Within ML-r2SCAN+rVV10, a-Si–B–C–N (50 at.% Si, 21 at.% B, 15 at.% C and 14 at.% N, mass density 2.721 g cm⁻³) (remark: a learned potential made the glass) is found to have a formation energy of -0.01 eV/atom.
Within ML-r2SCAN+rVV10, amorphous Zn75C21Si4 oxide (remark: a learned potential made the glass) is found to have a formation energy of -1.81 eV/atom.
Within ML-r2SCAN+rVV10, amorphous germanium zirconium boron oxynitride (Zr/(Ge+Zr+B) = 0.12, B/(Ge+Zr+B) = 0.07, N/(N+O) = 0.46) (remark: a learned potential made the glass) is found to have a formation energy of -1.26 eV/atom.
Within ML-r2SCAN+rVV10, amorphous Sn71Cu17Si12 oxide (remark: a learned potential made the glass) is found to have a formation energy of -1.82 eV/atom.
a-Si0.36B0.28Y0.22Ba0.14O1.61 was studied in ML-r2SCAN+rVV10 (remark: a learned potential made the glass), where its formation energy equals -3.15 eV/atom.
Within ML-r2SCAN+rVV10, amorphous silicon boron oxynitride (B/(Si+B) = 0.09, N/(N+O) = 0.2) (remark: a learned potential made the glass) is found to have a formation energy of -2.47 eV/atom.
Within ML-r2SCAN+rVV10, a-Bi0.39In0.35Te0.26 (remark: a learned potential made the glass) is found to have a formation energy of -0.11 eV/atom.
Within ML-r2SCAN+rVV10, amorphous Ta49Y29Sc13Nb9 oxide (remark: a learned potential made the glass) is found to have a formation energy of -3.36 eV/atom.
a-Hf0.57Al0.2Zr0.19Y0.04O1.88 was studied in ML-r2SCAN+rVV10 (remark: a learned potential made the glass), where its formation energy equals -3.64 eV/atom.
amorphous Nb36Al33La31 oxide was studied in ML-r2SCAN+rVV10 (remark: a learned potential made the glass), where its formation energy equals -3.29 eV/atom.
amorphous aluminum scandium oxynitride (Sc/(Al+Sc) = 0.13, N/(N+O) = 0.13) was studied in ML-r2SCAN+rVV10 (remark: a learned potential made the glass), where its formation energy equals -3.02 eV/atom.
a-Ta0.56Ti0.38Ge0.06O2.28 was studied in ML-r2SCAN+rVV10 (remark: a learned potential made the glass), where its formation energy equals -3.04 eV/atom.
a-Si–B–C (13 at.% Si, 12 at.% B and 75 at.% C, mass density 2.551 g cm⁻³) was studied in ML-r2SCAN+rVV10 (remark: a learned potential made the glass), where its formation energy equals 0.51 eV/atom.
a-Si0.68Te0.32O2 was studied in ML-r2SCAN+rVV10 (remark: a learned potential made the glass), where its formation energy equals -2.35 eV/atom.
Within ML-r2SCAN+rVV10, amorphous 57.9In2O3·17.5Al2O3·24.6MgO (remark: a learned potential made the glass) is found to have a formation energy of -2.20 eV/atom.
amorphous C79W12Si9 at 3.125 g/cm³ was studied in ML-r2SCAN+rVV10 (remark: a learned potential made the glass), where its formation energy equals 0.56 eV/atom.